| Crystal | Space group | Functional | Density of states at the Fermi energy [per eV per atom] |
|---|---|---|---|
| CaFe2CoCu3Pd5 | C2 | ML-r²SCAN | 0.437 |
| Tl2SrCu3F12 | R-3m | ML-r²SCAN | 0.219 |
| Mg2WCo5B2 | P4/mbm | ML-r²SCAN | 0.294 |
| Y3Fe8Zn | R3m | ML-r²SCAN | 0.685 |
| ZrPt5P | P4/mmm | ML-r²SCAN | 0.374 |
| ZnIn5Sn2Pd2 | P21212 | ML-r²SCAN | 0.349 |
| Hf6Sc6Al5Ge5Pt2 | Cmmm | ML-r²SCAN | 0.511 |
| LaAlRh | Imma | ML-r²SCAN | 0.577 |
| Ca25Co4Sn2Pd6Au3 | R3m | ML-r²SCAN | 0.421 |
| Mg2Cu2Ga | Immm | ML-r²SCAN | 0.277 |
| La4C | I41md | ML-r²SCAN | 0.88 |
| Ca3Ti2Ge2Pt7 | P-1 | ML-r²SCAN | 0.426 |